Estimates, from a fitted model

Working with F₃LiPb? Remember its ML-estimated elastic constant C44 is 30.7 GPa.